Estimated by a model fitted to DFT

When La₂SiO₅(1̄01) covered by Ni(111) is calculated with ML-estimated r2SCAN+rVV10 (remark: this method failed a lab check: a work of adhesion's change between two substrates), the work of separation W_sep is 1.24 J/m².

We ran ML-estimated r2SCAN+rVV10 on cubic ZrO₂(110) with a ZrTe₂(0001) overlayer (remark: this method failed a lab check: work of separation) and found that its work of separation W_sep is 0.5 J/m².

When Ac(111) with a VNi₃(101) overlayer is calculated with ML-estimated r2SCAN+rVV10, the work of separation W_sep is 3.48 J/m².

When SmSI(0001) with a bcc W(110) overlayer is calculated with ML-estimated r2SCAN+rVV10 (remark: this method failed a lab check: work of separation), the work of separation W_sep is 0.51 J/m².